Machine-learning estimates for known or invented materials (not calculations).

formula, symmetry, theory, remark, result
non-crystalline As₁₅Te₂₅Se₄₇S₁₃ (at.%), -, an ML model of a learned potential, -, ρ 4.45 g/cm^3
non-crystalline (Ga₂O₃)₀.₉₄(B₂O₃)₀.₀₆, -, ML-DFT-r2SCAN, a learned potential made the glass, ε(0) 10.8
ScGa₂AlO₆, #146, ML-DFT-r2SCAN, -, K_0 219 GPa
LaRe₆Ni₂O, #107, ML-r2SCAN+rVV10, -, heat of formation -0.41 eV/atom
Er₃Mg₆Ge₇Ru₃Pt₉, #164, ML-DFT-r2SCAN, -, resistivity ρ at 300 K 29.7 μΩ-cm
PdRe on amorphous HfO2 with 7 O/nm² between them, -, ML-DFT-r2SCAN, a learned potential made the glass; this method failed a lab check, EWF 5.56 eV
Be₂Zn₃Cd₃Te₄Se₄, #64, ML-DFT-r2SCAN, -, shear modulus 22.9 GPa
Al7TeAs5Se2, Cc, ML-r2SCAN+rVV10, -, K_0 62 GPa